Surrogate-model predictions for materials that may not exist:

Calculations on AlGaN2(000-1) contacted by Ti3Sb with ML-r²SCAN with HSE06 band edges (remark: this method failed a lab check) yield an electron barrier height of 1.13 eV.

With ML-r²SCAN with HSE06 band edges, we obtain for InAlP2(110) contacted by Mo5Si3 (remark: this method failed a lab check) an electron barrier height of 0.97 eV.

With ML-r²SCAN with HSE06 band edges, we obtain for ZnO(10-10) contacted by CaAu5 (remark: this method failed a lab check) an electron barrier height of -0.15 eV.

Calculations on CdZnTe2(110) contacted by YC2 with ML-r²SCAN with HSE06 band edges (remark: this method failed a lab check) yield an electron barrier height of 0.26 eV.

With ML-r²SCAN with HSE06 band edges, we obtain for GaP(110) contacted by SrSi (remark: this method failed a lab check) an electron barrier height of 1.12 eV.

Calculations on Cd2SeTe(001) contacted by Rh2Si with ML-r²SCAN with HSE06 band edges (remark: this method failed a lab check) yield an electron barrier height of 0.17 eV.

With ML-r²SCAN with HSE06 band edges, we obtain for InP(100) contacted by AuCu (remark: this method failed a lab check) an electron barrier height of 0.44 eV.

With ML-r²SCAN with HSE06 band edges, we obtain for BeTe(001) contacted by La3S4 (remark: this method failed a lab check) an electron barrier height of 1.64 eV.

With ML-r²SCAN with HSE06 band edges, we obtain for GaSb(100) contacted by Ca3Au (remark: this method failed a lab check) an electron barrier height of -0.02 eV.

Calculations on 3C-SiC(100) contacted by MoP with ML-r²SCAN with HSE06 band edges (remark: this method failed a lab check) yield an electron barrier height of 0.46 eV.

Calculations on V2C on AlGaN2(10-10) with ML-r²SCAN with HSE06 band edges (remark: this method failed a lab check) yield an electron barrier height of 1.50 eV.

Calculations on c-BN(110) contacted by RhIn with ML-r²SCAN with HSE06 band edges (remark: this method failed a lab check) yield an electron barrier height of 2.70 eV.

Calculations on GaN(000-1) contacted by PdPb2 with ML-r²SCAN with HSE06 band edges (remark: this method failed a lab check) yield an electron barrier height of 2.19 eV.

With ML-r²SCAN with HSE06 band edges, we obtain for c-BN(110) contacted by MoIr (remark: this method failed a lab check) an electron barrier height of 3.16 eV.

Calculations on SiGe(100) contacted by YB2 with ML-r²SCAN with HSE06 band edges (remark: this method failed a lab check) yield an electron barrier height of 0.52 eV.

Calculations on SiGe(100) contacted by TiIr3 with ML-r²SCAN with HSE06 band edges (remark: this method failed a lab check) yield an electron barrier height of 0.69 eV.